{"formula": "SrS₂ (strontium disulfide)", "sg": "I4/mcm", "xc": "ML-DFT (r2SCAN)", "r2SCAN band gap before spin-orbit correction [eV]": 1.65}
{"formula": "RbCuO₂", "sg": "Cmcm", "case": "neutral oxygen vacancy", "xc": "ML-DFT (r2SCAN)", "vacancy-induced change in total magnetic moment [μB]": 0.000}
{"formula": "CuSi₅", "sg": "P4/mmm", "xc": "ML-DFT (r2SCAN)", "Im ε_inter at ħω = 1.25 eV": 10.6}
{"formula": "ScLaMo₂O₉", "sg": "Pnma", "xc": "ML-DFT (r2SCAN)", "m_h* (∥ c) [m_0]": 8.3}
{"formula": "LaHf₅In₅Sn₄Ir₂Ru₈", "sg": "Pc", "xc": "ML-DFT (r2SCAN)", "reflectance at 650 nm [%]": 48.2}
{"formula": "KRb₂Na₃Li₆S₆", "sg": "P3̄m1", "xc": "ML-r²SCAN+rVV10", "estimated smallest direct gap including spin–orbit coupling (SOC) [eV]": 3.27}
{"formula": "Gd₁₅AcBi₁₆O₄₈", "sg": "R3", "xc": "ML-r²SCAN shifted to the HSE06 gap", "estimated absorption threshold measured from the band-gap energy [eV]": 0.227}
{"formula": "Sn₂O(NO₄)₂", "sg": "P1̄", "xc": "ML-DFT (r2SCAN)", "electron polaron coupling constant α": 3.47}
{"formula": "Cs3VO6", "sg": "Cmc21", "xc": "ML-DFT (r2SCAN)", "vibrational free energy at 600 K [meV atom⁻¹]": -132}
{"formula": "Cd2Sr3CaO6", "sg": "C2/m", "xc": "ML-r²SCAN and r²SCAN+rVV10", "electronic zero-frequency reflectivity R(0)": 0.113}
{"formula": "MgAu₇", "sg": "Fm3̄m", "xc": "ML-DFT (r2SCAN)", "reflection dip wavelength λ_dip [nm]": 477}
{"formula": "Sc2SiSn4", "sg": "Amm2", "xc": "ML-DFT (r2SCAN)", "Im ε_inter at ħω = 3 eV": 18.9}